Estimated by a model fitted to DFT

- monoclinic ZrO2, nearest-neighbour pair of Ba on the Zr sublattice and I substituting for O: surrogate HSE06 pair binding energy at total charge +1 1.32 eV
- alpha-Ge, Au_Ge-Co_i complex: ML-HSE06 (remark: shallow levels aren't counted) E(0/-1) − E_VBM 0.5 eV
- quartz-type GeO2, complex of a B_Ge substitution and a P_Ge substitution: surrogate HSE06 E_B (neutral) 4.74 eV
- monoclinic HfO2 in P21/c, V_Hf-O_i complex: ML-HSE06 binding energy associated with v_Hf(0) + O_i(0) → v_Hf–O_i(0) 1.94 eV
- α-quartz SiO2 in P3221, Ge_Si-Sc_Si pair: ML-predicted HSE06 (remark: shallow levels aren't counted) energy of the 0/-1 transition above the valence band top 1.52 eV
- wurtzite GaN, nearest-neighbor pair of Zr replacing a Ga atom and Li on the Ga site: ML-estimated HSE06 neutral binding energy 3.34 eV
- ZnSe in F-43m, +1 state of interstitial P atoms, zinc-blende: ML-HSE06 hopping barrier for long-range diffusion 0.74 eV
- bulk hexagonal BN, substitutional Al on the B site adjacent to Sn occupying one B site: ML-HSE06 binding energy, neutral complex from neutral partners 0.36 eV
- α-Al2O3, C substituting for Al adjacent to one O atom in place of a host Al atom: ML-HSE06 energy gain upon C_Al(+1) + O_Al(+1) → C_Al–O_Al(+2) 1.48 eV
- wurtzite ZnO, interstitial hydrogen paired with interstitial zinc: ML-estimated HSE06 binding energy evaluated at mid-gap -0.88 eV
- GaAs in F-43m, +3 state of interstitially diffusing W, zinc-blende: ML-r2SCAN migration barrier 1.72 eV
- C in Fd-3m, P on C's site next to interstitial vanadium (V, which isn't a vacancy): estimated HSE (remark: shallow levels aren't counted) transition level ε(1+/0) measured from the VBM 2.69 eV
- zinc-blende SiGe, Pd replacing a Si atom paired with Sn replacing a Si atom, an ordered alloy: ML-HSE06 binding energy (positive if they attract) (between neutral defects) 0.06 eV
- A-type La2O3, complex of one Ta atom in place of a host La atom and Sr at a site normally held by La at nearest-neighbour separation: ML-estimated HSE06 (remark: shallow levels aren't counted) ε(-1/-3) referenced to the valence band edge 5.13 eV
- tungstenite (WS2) in P63/mmc, Cl at an interstitial site directly beside the Cu interstitial: surrogate HSE06 binding energy with the Fermi level at the valence band's top -0.13 eV
- orthorhombic Si2N2O, nearest-neighbour pair of an interstitial Ni atom and the Sb_Si substitutional defect: surrogate HSE06 binding energy of the complex formed via Sb_Si(+1) + Ni_i(0) → Sb_Si–Ni_i(+1) 0.59 eV
- beta-Si3N4 in P63/m, Y_Si substitution next to a zinc atom occupying a silicon site: surrogate HSE06 association energy for Y_Si(+1) + Zn_Si(0) → Y_Si–Zn_Si(+1) 1.05 eV
- fluorite CaF2, B on Ca's site next to a vacancy of Ca: ML-HSE06 (remark: shallow levels aren't counted) transition level above valence band (-1/-3) 8.31 eV
- 4H-SiC, F on Si's site next to Re on C's site: ML-estimated HSE06 (remark: shallow levels aren't counted) (+3/+2) level measured from the valence band maximum 0.43 eV
- crystalline InGaZnO4, with Ga and Zn ordered in rows, one Sn atom in place of a host Ga atom directly beside the Na-on-Ga substitution: estimated HSE06 binding energy for E_F pinned at the valence band's top 0.07 eV
- antiferrodistortive SrTiO3, extra N atom between lattice sites in the first coordination shell of C at an interstitial site: ML-predicted HSE06 binding energy associated with C_i(+4) + N_i(+1) → C_i–N_i(+5) 0.44 eV
- silicon, arsenic on the silicon site paired with an extra, interstitial iron atom: estimated HSE06 association energy for As_Si(+1) + Fe_i(0) + e⁻ → As_Si–Fe_i(0) 0.09 eV
- Hf0.5Zr0.5O2 in hafnia's polar orthorhombic form, with Hf and Zr in alternate (001) planes, Al substituting for Hf paired with an As_O substitution: surrogate HSE06 stabilization energy of the pair in Al_Hf(-1) + As_O(+5) → Al_Hf–As_O(+4) 3.26 eV
- wurtzite AlN, Mn at an Al site next to Nb in place of one Al atom: estimated HSE06 binding energy of the +3 complex -0.88 eV